Machine-learning estimates for known or invented materials:

* ordered Mg0.75Zn0.25Rh in P-31m, No. 162: ML-r2SCAN meta-GGA mean interband ε2 from 800 to 2500 nm 20.1
* GaIn5NaPt3 in P-3m1, No. 164: ML-r2SCAN+rVV10 volume 21.6 Å³ per atom